BNbO4 (I-4, No. 82)
functional: ML-r2SCAN
estimated band gap: 5.0 eV

C16Nb6O48TaTc (P-31m, No. 162)
functional: ML-r2SCAN
estimated band gap: 0.3 eV